Machine-learning estimates, not calculations

ML-estimated r2SCAN+rVV10 predicts that Fddd TiGe2(010) on Fm-3m Co(100) has an interfacial work of separation of 3.6 J/m².

ML-estimated r2SCAN+rVV10 predicts that MoC(11-20) deposited on YZn(110) has an interfacial work of separation of 3.83 J/m².

ML-estimated r2SCAN+rVV10 predicts that Fddd TiGe2(111) on Cmcm NiB(110) has an interfacial work of separation of 3.06 J/m².

ML-estimated r2SCAN+rVV10 predicts that Ir3Si(110) deposited on CoSn2(110) has an interfacial work of separation of 3.62 J/m².

ML-estimated r2SCAN+rVV10 predicts that CaAg(001) deposited on TbMg(100) has an interfacial work of separation of 1.74 J/m².

ML-estimated r2SCAN+rVV10 gives MoP(10-11) deposited on Cu2SnTe3(010) an interfacial work of separation of 1.75 J/m².

ML-estimated r2SCAN+rVV10 predicts that Nb2Se9(001) deposited on CaZrO3(010) has an interfacial work of separation of 0.61 J/m².

ML-estimated r2SCAN+rVV10 gives R-3m LiCoO2(10-14) on Ibam SiSe2(110) an interfacial work of separation of 0.4 J/m².

ML-estimated r2SCAN+rVV10 gives ZrSi(001) deposited on cubic CuI(110) (remark: this method failed a lab check: work of separation) an interfacial work of separation of 1.32 J/m².

ML-estimated r2SCAN+rVV10 predicts that Fm-3m Pb(100) on P-3m1 HfS2(0001) (remark: this method failed a lab check: work of separation) has an interfacial work of separation of 0.45 J/m².

ML-estimated r2SCAN+rVV10 gives Pt(111) deposited on Nb5Te4(100) an interfacial work of separation of 1.66 J/m².

ML-estimated r2SCAN+rVV10 predicts that PtSi(100) deposited on RuGa2(001) (remark: this method failed a lab check: work of separation) has an interfacial work of separation of 2.89 J/m².

ML-estimated r2SCAN+rVV10 gives I4/mcm CoSn2(101) on F-43m SiC(110) (remark: this method failed a lab check: work of separation) an interfacial work of separation of 2.63 J/m².

ML-estimated r2SCAN+rVV10 gives rhombohedral InSe(0001) deposited on RbBr(100) an interfacial work of separation of 0.19 J/m².

ML-estimated r2SCAN+rVV10 predicts that RuSi(110) deposited on NdPdBi(100) has an interfacial work of separation of 2.3 J/m².

ML-estimated r2SCAN+rVV10 gives Pm-3m KHgF3(100) on P42/mnm TiO2(100) an interfacial work of separation of 1.43 J/m².

ML-estimated r2SCAN+rVV10 gives P63/mmc Ti(10-10) on C2/m NbTe2(10-1) an interfacial work of separation of 2.2 J/m².

ML-estimated r2SCAN+rVV10 gives TiAlN2(001) [rock salt (100)] deposited on TaP(001) an interfacial work of separation of 3.28 J/m².

ML-estimated r2SCAN+rVV10 gives ScB2(10-11) deposited on MgSe2(110) (remark: this method failed a lab check: work of separation) an interfacial work of separation of 1.99 J/m².

ML-estimated r2SCAN+rVV10 predicts that CoAl(110) on ZnTiO3(10−14) (ilmenite structure) (remark: this method failed a lab check: a work of adhesion's change between two substrates) has an interfacial work of separation of 1.82 J/m².

ML-estimated r2SCAN+rVV10 predicts that Fm-3m Ni(111) on Pbam PbZrO3(100) (remark: this method failed a lab check: work of separation) has an interfacial work of separation of 1.01 J/m².

ML-estimated r2SCAN+rVV10 predicts that P4/mmm MnAl(001) on I4/mcm Hf2Ge(211) has an interfacial work of separation of 3.57 J/m².

ML-estimated r2SCAN+rVV10 predicts that Ir4Si5(001) deposited on Cu2O(111) (remark: this method failed a lab check: work of separation) has an interfacial work of separation of 2.63 J/m².

ML-estimated r2SCAN+rVV10 gives TaRu(101) deposited on Sr2NBr(10-11) (remark: this method failed a lab check: work of separation) an interfacial work of separation of 0.93 J/m².

ML-estimated r2SCAN+rVV10 predicts that Fm-3m AgCl(100) on I4/m XeIF7(001) has an interfacial work of separation of 0.15 J/m².

ML-estimated r2SCAN+rVV10 gives Cu(001)/ScN(001) (rock salt type) (remark: this method failed its lab check) an interfacial work of separation of 1.58 J/m².

ML-estimated r2SCAN+rVV10 gives Ir2P(100) deposited on BaTe3(001) (remark: this method failed a lab check: work of separation) an interfacial work of separation of 2.74 J/m².

ML-estimated r2SCAN+rVV10 predicts that TiGe2(111) deposited on Gd2BiO2(103) has an interfacial work of separation of 1.02 J/m².

ML-estimated r2SCAN+rVV10 predicts that I4/mcm W5Si3(100) on P63/mmc TiSe(10-10) has an interfacial work of separation of 1.55 J/m².

ML-estimated r2SCAN+rVV10 gives CoSi(110) deposited on Ba2In2O5(100) (remark: this method failed a lab check: work of separation) an interfacial work of separation of 2.87 J/m².

ML-estimated r2SCAN+rVV10 predicts that Pbcn V2C(110) on Pca21 ZrO2(110) (remark: this method failed a lab check: work of separation) has an interfacial work of separation of 3.54 J/m².

ML-estimated r2SCAN+rVV10 predicts that Pnma Ca2Ge(100) on F-43m Li2AgSb(100) has an interfacial work of separation of 1.39 J/m².